Calculated results with some random noise added

monoclinic HfO2, Nb on Hf's site next to interstitial F
functional: approximate HSE06
remark: Nb_Hf–F_i can rearrange into a lower defect
ε(0/-1) above the valence band maximum: 3.84 eV